Crystal & Space group & Functional & Result \\
\hline
NaGaBr$_3$ & No. 11 & ML-HSE06 & optical reflectivity at photon energies below E$_g$ 0.076 \\
Tl4ThSe4 & C2/m & ML-r2SCAN & m$_h$* along c 0.71 m₀ \\